Output of a DFT surrogate:

SnZrO3 (Amm2), vacancy on the O sublattice (VO) by ML-r²SCAN, against HSE06's band edges => deepest defect level measured from the nearest band edge 1.09 eV
MnFeLaSi (F-43m) by ML-r2SCAN => F_vib including zero-point energy at 100 K 26.1 meV atom⁻¹
Sr5CS4 (C2) by ML-r2SCAN => C12 27 GPa
Ag3TaSe8 (R-3m) by ML-r²SCAN+rVV10 => E_coh (SOC) 3.46 eV atom⁻¹
Li2S(110) [Fm-3m] on top of SrO2(001) [I4/mmm] by ML-r²SCAN+rVV10 => interface dipole barrier 0.88 eV
cubic antiperovskite Na3OCl by ML-r²SCAN+rVV10 => cohesive energy per atom 3.17 eV atom⁻¹
copper antimony diselenide (Pnma) by ML-r²SCAN shifted to the HSE06 gap => lowest photon energy with direct absorption coefficient α_dir ≥ 10 μm⁻¹ 1.75 eV
Ti4Ga2AlSn5 (I-4m2) by ML-r2SCAN => C11 192 GPa
VCd5Se8 (F-43m) by ML-r2SCAN => C44 15.2 GPa
Sc4NiIr2Sn (R-3m) by ML-r2SCAN => estimated fundamental gap including spin–orbit effects 0.00 eV
K3Sb2AsCl18 (Immm) by ML-r²SCAN shifted to the HSE06 gap => optical anisotropy Δn (589 nm) 0.045
Fe2CuSn2Ge15 (P1) by ML-r2SCAN => imaginary permittivity ε″ at 633 nm 29.2